# Values estimated by a neural network for real and hypothetical materials

[an ML model of a learned potential] a-Ge₃₁Si₇As₁₆Se₄₆: density = 4.29 g/cm³
[ML-PBEsol+U] Cs8PdO6 (space group R-3) (remark: without LO-TO splitting): highest zone-center phonon = 474 cm-1
[ML-r2SCAN meta-GGA] Sn₂Cs₂Ge₂O₇(101̄4) (space group #164): ionization potential = 4.68 eV
[ML-DD-r2SCANH with spin-orbit coupling] InLaAs₂ (space group #36): predicted band gap = 0.77 eV
[ML-r2SCAN+rVV10 with HSE06 band edges] TiSb₂(101)/Ca₄As₂O(001) contact (remark: this method failed a lab check): electron barrier = 0.79 eV
[ML-r2SCAN+rVV10] amorphous Si77La15Ti5B3 oxide (remark: a learned potential made the glass): formation energy = -3.09 eV/atom
[ML-r2SCAN+rVV10] monolayer PtS2 on Au(111): unrelaxed work of separation = 0.74 J/m²
[ML-r2SCAN meta-GGA] Sn₃Ti₅P(112̄0) (space group #193): surface energy = 1.63 J/m2
[ML-r2SCAN meta-GGA] Zn₂Pd₃La₂ (space group #63): predicted band gap = 0.00 eV
[ML-r2SCAN+rVV10 with HSE06 band edges] TiSi₂(010) [Cmcm]/Mg₂Sn(111) contact (remark: this method failed a lab check): electron barrier = 0.02 eV
[ML-r2SCAN meta-GGA] CeCaZn (space group P-62m): formation energy = -0.14 eV/atom
[ML-r2SCAN meta-GGA] CaAl4Ge3O13 (space group P63): bulk modulus = 104 GPa
[ML-r2SCAN+rVV10 with HSE06 band edges] Ir(111) on ZnWO4(010) (wolframite structure): electron barrier = 0.87 eV
[ML-r2SCAN meta-GGA] Pr2Ag2SeS3 (space group Cc) (remark: without LO-TO splitting): highest zone-center phonon = 288 cm-1
[ML-HSE06 hybrid DFT] Sn₆InCa₇KTe₇O₄₂ (space group #143): predicted band gap = 4.33 eV
[ML-r2SCAN meta-GGA] a-SiO₂/a-HfO₂ (oxide layer: 75% Yb + 25% Zn) (remark: a learned potential made the glass; this method failed a lab check; the HfO2 is largely crystalline): threshold shift = -0.281 V